Output of a DFT surrogate for known or invented materials (not first-principles results).

Within ML-r²SCAN, BaTi4Te8 (space group No. 166) is found to have a resistivity × MFP along the best axis of 38 ×10⁻¹⁶ Ω m².
Within ML-r2SCAN+rVV10, C9H12BrCuN5O6 (space group No. 2) is found to have an atomic volume of 10.0 A^3/atom.
Within ML-r²SCAN, Ag2CrSe3 (space group No. 63) is found to have an energy of the lowest non-ferromagnetic order relative to the ferromagnetic state of 1 meV per magnetic atom.
Within ML-r2SCAN+rVV10, LaAuSb2 (space group No. 20) is found to have an interband ε2 at 3 eV of 16.